Machine-learning estimates for known or invented materials:

We ran ML-r2SCAN+rVV10 on melt-quenched amorphous Si:H (5 at.% H, 2.503 g/cc) (remark: a learned potential made the glass) and found that its formation energy E_f is 0.3 eV atom⁻¹.

We ran ML-r2SCAN+rVV10 on melt-quenched amorphous gallium-sulfur (50 at.% Ga and 50 at.% S) (remark: a learned potential made the glass) and found that its formation energy E_f is -0.7 eV atom⁻¹.

We ran ML-r2SCAN+rVV10 on amorphous Sn16Te84 (remark: a learned potential made the glass) and found that its formation energy E_f is 0.0 eV atom⁻¹.

We ran ML-r2SCAN+rVV10 on melt-quenched amorphous Al–Ge–As–S (37 at.% Al, 16 at.% Ge, 6 at.% As and 41 at.% S) (remark: a learned potential made the glass) and found that its formation energy E_f is -0.8 eV atom⁻¹.

We ran ML-r2SCAN+rVV10 on amorphous As34Ge36Te30 (remark: a learned potential made the glass) and found that its formation energy E_f is 0.1 eV atom⁻¹.

We ran ML-r2SCAN meta-GGA on melt-quenched amorphous Fe–Co–B–P (37 at.% Fe, 21 at.% Co, 35 at.% B and 7 at.% P) (remark: a learned potential made the glass) and found that its formation energy E_f is -0.1 eV atom⁻¹.

We ran ML-r2SCAN+rVV10 on melt-quenched amorphous B–C–N (62 at.% B, 7 at.% C and 31 at.% N, 2.279 g/cc) (remark: a learned potential made the glass) and found that its formation energy E_f is -0.4 eV atom⁻¹.

When melt-quenched amorphous Ti–Sb–Se (10 at.% Ti, 56 at.% Sb and 34 at.% Se) is calculated with ML-r2SCAN+rVV10 (remark: a learned potential made the glass), the formation energy E_f is -0.2 eV atom⁻¹.

We ran ML-r2SCAN+rVV10 on melt-quenched amorphous Zr0.6Ga0.4Ox (remark: a learned potential made the glass) and found that its formation energy E_f is -3.1 eV atom⁻¹.

We ran ML-r2SCAN+rVV10 on melt-quenched amorphous In0.49Ga0.3Ge0.21Ox (remark: a learned potential made the glass) and found that its formation energy E_f is -1.8 eV atom⁻¹.

When a-Zr–Hf–B (54 at.% Zr, 43 at.% Hf and 3 at.% B) is calculated with ML-r2SCAN meta-GGA (remark: a learned potential made the glass), the formation energy E_f is 0.1 eV atom⁻¹.

When melt-quenched amorphous Zn0.65Al0.19In0.16Ox is calculated with ML-r2SCAN+rVV10 (remark: a learned potential made the glass), the formation energy E_f is -1.9 eV atom⁻¹.